According to ML-r²SCAN, Mg2CdZnS4 (102) [#121] has an ionization energy of 6.48 eV.

At the ML-r²SCAN level, CaZn3O4 (110) [#63] shows an ionization energy of 5.24 eV.

According to ML-r2SCAN+rVV10, mercuric sulfate (010) [#31] has an ionization energy of 8.07 eV.

According to ML-r2SCAN+rVV10, the (021) surface of Mg2Sc2Te5 [Cm] has an ionization energy of 5.43 eV.

According to ML-r²SCAN, K2IrO3 (10-1) [#12] has an ionization energy of 2.42 eV.

According to ML-r²SCAN, the (100) surface of In3C2O2F11 [C2/c] has an ionization energy of 8.01 eV.

At the ML-r2SCAN+rVV10 level, the (502) surface of Cs2KBiS3 [P213] shows an ionization energy of 3.75 eV.

At the ML-r²SCAN level, the (010) surface of Hf3Ir2CuInSb2 [Imm2] shows an ionization energy of 4.06 eV.

According to ML-r2SCAN+U+rVV10, PdP2O6 (10-11) [#191] has an ionization energy of 7.48 eV.

According to ML-r2SCAN+rVV10, Ag6SbAsS6 (10-11) [#146] has an ionization energy of 5.39 eV.

At the ML-r2SCAN+rVV10 level, GaAl2Sb3 (116) [#115] shows an ionization energy of 4.97 eV.

According to ML-r²SCAN, Ga4GeTe4 (100) [#205] has an ionization energy of 5.20 eV.

According to ML-r²SCAN, Ca7Mg16GeSb16 (22-1) [#12] has an ionization energy of 4.09 eV.

According to ML-r2SCAN+rVV10, Mg3ZnSb4 (100) [#4] has an ionization energy of 4.68 eV.

At the ML-r2SCAN+rVV10 level, ZnAs2Cl2 (0001) [#164] shows an ionization energy of 5.77 eV.

At the ML-r2SCAN+rVV10 level, holmium aluminate (11-20) [#185] (remark: 4f levels left out) shows an ionization energy of 6.01 eV.

According to ML-r²SCAN, LiCaN9 (201) [#12] has an ionization energy of 6.28 eV.

According to ML-r2SCAN+rVV10, CdGa2As2O10 (001) [#5] has an ionization energy of 7.50 eV.

At the ML-r2SCAN+rVV10 level, Sr3Se2S (10-1) [#9] shows an ionization energy of 4.83 eV.

According to ML-r²SCAN, manganese orthovanadate (001) [#4] has an ionization energy of 5.62 eV.

At the ML-r2SCAN+rVV10 level, ZnIn4Sb4S (120) [#82] shows an ionization energy of 4.85 eV.

At the ML-r2SCAN+U level, ScFeO3 (012) [#54] shows an ionization energy of 6.06 eV.

According to ML-r²SCAN, alpha-lanthanum metaborate (100) has an ionization energy of 6.69 eV.

At the ML-r2SCAN+rVV10 level, C16H14CdN2O6 (001) [#15] shows an ionization energy of 5.91 eV.

According to ML-r2SCAN+rVV10, Rb2TbTaW6S16 (0001) [#174] (remark: 4f levels left out) has an ionization energy of 2.88 eV.

At the ML-r2SCAN+rVV10 level, sodium pertechnetate (100) [#141] shows an ionization energy of 8.28 eV.

According to ML-r2SCAN+rVV10, Cs3NpO2Cl4 (11-21) [#164] has an ionization energy of 4.16 eV.

At the ML-r²SCAN level, Ta4In2Ge2O17 (11-3) [#2] shows an ionization energy of 7.32 eV.

According to ML-r²SCAN, the (001) surface of V2Mo2O11 [Pmmn] has an ionization energy of 8.45 eV.

According to ML-r²SCAN, Pt2PbO6 (101) [#10] has an ionization energy of 6.71 eV.

At the ML-r²SCAN level, Sr2Be3N3F (100) [#64] shows an ionization energy of 3.14 eV.

At the ML-r2SCAN+U level, the (11-2) surface of CaMn(PO4)2 [C2/m] shows an ionization energy of 7.72 eV.